Machine-learning estimates, not calculations

Formula, Theory, Remark, Result
Fm-3m Pb(100) on Fddd Sc2Te3(001), ML-predicted r2SCAN+rVV10, this method failed a lab check: work of separation, interface separation energy 0.5 J m-2
Cu(001)/Y-terminated aluminium diboride-structured YB2(0001) stack, ML-predicted r2SCAN+rVV10, "this method has passed no lab check, and failed one on pairs that react", work of interfacial separation per unit area 2.8 J m-2
tetragonal Ta5Si3(110)/cubic MgAg(110) junction, ML-predicted r2SCAN+rVV10, -, interface separation energy 2.6 J m-2
tetragonal PbBrF(001)/rhombohedral Ba3V2O8(0001) junction, ML-predicted r2SCAN+rVV10, -, interface separation energy 0.2 J m-2
Zr(0001) on O-ended PtCoO2(01−11) (delafossite structure), ML-predicted r2SCAN+rVV10, "this method has passed no lab check, and failed one on pairs that react", work of interfacial separation per unit area 4.9 J m-2
tetragonal Ti5Te4(110)/rhombohedral KErS2(10-14) junction, ML-predicted r2SCAN+rVV10, this method failed a lab check: work of separation, interface separation energy 0.5 J m-2
Fm-3m Ag(100) on R-3m RbNdS2(10-11), ML-predicted r2SCAN+rVV10, this method failed a lab check: work of separation, interface separation energy 0.5 J m-2
hexagonal K3P(10-10)/rhombohedral Ba3P2O8(0001) junction, ML-predicted r2SCAN+rVV10, -, interface separation energy 0.8 J m-2